Crystal & Space group & Case & Theory & Result \\
\hline
Ga$_8$Au & #25 & - & ML-r²SCAN & Drude plasma energy (maximum over directions) 8.24 eV \\
InHgCo$_2$Te$_2$Se$_2$ & #42 & - & ML-r2SCAN+rVV10 & phonon free energy at 50 K 21.7 meV atom⁻¹ \\
AgCo$_4$Ga$_6$Mg$_3$ & #63 & - & ML-r²SCAN & min. plasma freq. 2.13 eV \\
Cu2PuF8 & I222 & - & ML-r2SCAN and HSE06 & longitudinal g$_{max}$ 35 mV m/N \\
Ca3Re7Mn2 & R-3m & - & ML-r²SCAN & speed of longitudinal sound waves 4.43 km/s \\
Ag3BiTe3 & R-3 & at 300 K & ML-r²SCAN & four-phonon scattering as a percentage of all scattering of heat-carrying phonons 17.1 \\
Au$_3$Na$_2$RbAs$_2$ & #166 & evaluated at temperature T = 300 K & ML-r2SCAN+rVV10 & constant-volume volumetric heat capacity ρc_v 1.70 MJ/(m³ K) \\
HfLi$_2$BaS$_4$ & #23 & - & ML-r2SCAN+rVV10 and r2SCAN & band strength A of the most intense IR absorption 648 km/mol \\